According to ML-r2SCAN+rVV10 shifted to the HSE06 gap, Cs3LaBi2S6 in C2/m has an ideal solar cell efficiency for a 0.5 μm thick absorber with direct absorption only of 3 %.
At the ML-r2SCAN+rVV10 shifted to the HSE06 gap level, N<sub>4</sub>Mo<sub>5</sub>LiS<sub>6</sub> in P2<sub>1</sub>, No. 4 shows an ideal solar cell efficiency for a 0.5 μm thick absorber with direct absorption only of 22 %.
At the ML-r2SCAN+rVV10 shifted to the HSE06 gap level, La6CrSn2S14 in P1 shows an ideal solar cell efficiency for a 0.5 μm thick absorber with direct absorption only of 14 %.
According to ML-r2SCAN shifted to the HSE06 gap, K<sub>6</sub>Si<sub>2</sub>AgSbO<sub>10</sub> in P2<sub>1</sub>/c, No. 14 has an ideal solar cell efficiency for a 0.5 μm thick absorber with direct absorption only of 0 %.